Machine-learning estimates, not calculations

With ML-r2SCAN+rVV10, we obtain for P212121 As2O5(100) on Fm-3m PbS(100) an interfacial work of separation of 1.28 J/m2. With ML-r2SCAN+rVV10, we obtain for the Ce (111)/orthorhombic perovskite-structured NaTaO₃ (001) interface (remark: this method failed a lab check: a work of adhesion's change between two substrates) an interfacial work of separation of 1.82 J/m2. Calculations on YPd₃ (100) (Pm3̄m) covered by Cd (0001) (P6₃/mmc) with ML-r2SCAN+rVV10 yield an interfacial work of separation of 2.66 J/m2. Calculations on BeSe (111)A (F4̄3m) covered by SrMg₂N₂ (0001) (P3̄m1) with ML-r2SCAN+rVV10 yield an interfacial work of separation of 2.15 J/m2.